Machine-learning estimates, not calculations

We ran ML-predicted hybrid DFT (HSE06) on P_Hf-In_Hf in monoclinic HfO2 (space group P2_1/c) (remark: shallow levels aren't counted) and found that its (0/2−) thermodynamic transition level above the valence band edge is 4.27 eV.
When Si on Al's site next to interstitial Fe in wurtzite AlN (space group P63mc) is calculated with ML-estimated hybrid DFT (HSE06) (remark: shallow levels aren't counted), the (+/−) thermodynamic transition level above the valence band edge is 5.02 eV.
We ran ML-predicted hybrid DFT (HSE06) on Al on Zr's site next to W on Zr's site in HfZrO4 (space group Pc) (an ordered alloy) (remark: shallow levels aren't counted) and found that its (2−/4−) thermodynamic transition level above the valence band edge is 5.13 eV.
We ran ML-predicted hybrid DFT (HSE06) on N_i-Lu_Si in 4H-SiC (remark: shallow levels aren't counted) and found that its (−/2−) thermodynamic transition level above the valence band edge is 2.49 eV.